None of the values below was calculated or measured; each is a machine-learned estimate of what the named method would yield. Some random noise has been added.

Density functional theory with surrogate HSE06 puts the interstitial trapping energy (energy before capture minus energy after, neutral charge states throughout) for an interstitial Cr atom attached to a dopant-vacancy complex of composition In2V in Ge (Fd-3m) at 1.79 eV.
As for the Sr-on-Zn substitution directly beside substitutional Br on the S site in zinc-blende ZnS (remark: all defects neutral), the defect-pair binding energy with surrogate HSE06 comes out at 1.12 eV.
For an extra Nb atom between lattice sites adjacent to an extra Fe atom between lattice sites in GaSb, the neutral-pair binding energy (positive when the pair is more stable than its separate neutral parts) expected from surrogate HSE06 is 2.5 eV.
For reference, the surrogate r2SCAN+rVV10 relaxed work of adhesion for rutile-type TiO2(110) covered first with 2.6e14 Cl atoms per square centimetre and then with Ga(010) (remark: this method failed a lab check: a work of adhesion's change between two substrates) is 0.86 J/m².
Within the surrogate HSE06 approximation, the pair binding energy for SiGe (F-43m) with the Pd_i defect sitting right next to a single Bi atom replacing Si (remark: all defects neutral) takes the value 0.7 eV.
This section concerns interstitial Hf at an interface site in the Er/Si(111) stack (remark: an idealized interface), whose segregation energy per atom (most stable interface position minus a position inside the semiconductor) in surrogate r2SCAN is about -0.74 eV.
In this work, the minimum segregation energy (interface minus semiconductor interior, at the most favourable site) for the Se-on-Si substitution at an interface site in the amorphous Hf0.5Zr0.5O1.45N0.36/Si(001) stack (remark: an idealized interface; a learned potential made the glass) at the surrogate r2SCAN level is about -1.33 eV.
The surrogate r2SCAN+rVV10 result for the work of adhesion (energy per area to part the interface into relaxed surfaces, leaving the impurity where the energy is lower) of In(101) on TaN(110) (rock salt structure) with Al at a dose of 2.8e14 cm^-2 between them (remark: this method has passed no lab check, and failed one on pairs that react) is about 1.71 J/m².
The surrogate r2SCAN prediction for the segregation energy (minimum dopant energy over interface sites minus its energy within the semiconductor) of the Ir2Si/Ge(110) interface with P occupying one Ge site (remark: an idealized interface) is about -1.76 eV.
Evaluating the interstitial detachment energy (cost of moving the added interstitial far from the cluster, all species neutral) for the vacancy-dopant cluster P3V in Ge after capturing an interstitial Ni atom with surrogate HSE06 gives about 3.40 eV.
This section concerns a vacancy with four C on neighbouring lattice sites in silicon after capturing an extra vanadium atom between lattice sites, whose interstitial binding energy (relative to the existing neutral cluster and a distant neutral interstitial, positive if bound) in surrogate HSE06 is about 3.1 eV.
In this work, the work of separation for the interface between Pd(111) and Zr-ended aluminium diboride-type ZrB2(0001) containing 1.3e15 Cl atoms per square centimetre (remark: this method has passed no lab check, and failed one on pairs that react) at the surrogate r2SCAN+rVV10 level is 0.63 J/m2.
